Estimated by a model fitted to DFT

diamond cubic Si (space group Fd-3m), interstitial N next to interstitial Ni by ML-estimated HSE06 => association energy for N_i(-1) + Ni_i(0) → N_i–Ni_i(-1) 0.86 eV